Q: What does ML-DFT-HSE06 give for Sr_Ca in tetragonal CaSe4Zn3 (space group I-42m) (remark: further charges may be stable)?
A: The (1+/0) level relative to the valence band maximum is 0.08 eV.

Task: estimate the ML-DFT-HSE06 result for Sc_In in cubic GaIn3P4 (space group P-43m) (remark: further charges may be stable).
Answer: (0/1−) level relative to the valence band maximum 1.93 eV

Q: What does ML-DFT-r2SCAN give for W2Sn5 (space group C2/m)?
A: The shear modulus is 51 GPa.

Q: What does ML-r2SCAN+rVV10 with HSE06 band edges give for a film of Ce(001) on ZnAl2O4(001) (spinel structure)?
A: The φ_Bn is 1.31 eV.

Task: estimate the ML-DFT-r2SCAN result for CsHf4Ti4N11 (space group P2).
Answer: m_h* 1.24 m_e

Q: What does ML-r2SCAN with HSE06 band edges give for interstitial Ca in CaLu2CdBi2O8 (space group Pnma) (in the growth that favours it most) (remark: further charges may be stable)?
A: The formation energy with the Fermi level at midgap is 3.31 eV.

Q: What does ML-RPBE give for the (10-10) hexagonal aluminium surface (space group P6_3/mmc)?
A: The RPBE ΔE_ads(*H) is 0.08 eV.

Q: What does ML-r2SCAN+rVV10 give for Os(0001) on BaF2(111) (fluorite structure) (remark: this method failed a lab check)?
A: The ideal work of separation is 0.59 J m-2.

Q: What does ML-DFT-r2SCAN give for the (110) orthorhombic Ba4O2Rh surface (space group Cmcm)?
A: The surface formation energy is 0.41 J m-2.

Q: What does ML-r2SCAN+rVV10 with HSE06 band edges give for I_S in triclinic Mn2S4Y (space group P-1) (growth conditions most conducive to defect formation) (remark: further charges may be stable)?
A: The formation energy with the Fermi level at midgap is 1.05 eV.

Q: What does ML-r2SCAN with HSE06 band edges give for Sn_Mg in trigonal dimagnesium silicate (space group P-3m1) (remark: further charges may be stable)?
A: The (0/1−) level relative to the valence band maximum is 6.05 eV.

Q: What does ML-DFT-r2SCAN give for Re3Zr/ZrO2, with 4.5 O/nm² at the interface (remark: a learned potential made the glass; this method failed a lab check)?
A: The effective work function is 4.00 eV.

Task: estimate the ML-r2SCAN+rVV10 result for amorphous 44.4Bi2O3·49.6SnO2·6Al2O3 (remark: a learned potential made the glass).
Answer: E 66 GPa

Task: estimate the ML-DFT-r2SCAN result for tetragonal GaPd5Pr2 (space group I4/mmm).
Answer: ω_p 3.48 eV

Q: What does ML-DFT-r2SCAN give for the (110) tetragonal AlBaN surface (space group P4/nmm)?
A: The work function Φ is 2.19 eV.

Q: What does ML-r2SCAN+rVV10 give for cubic ScAl3(110) grown on hexagonal ZnO(11-20) (remark: this method failed a lab check)?
A: The ideal work of separation is 2.24 J m-2.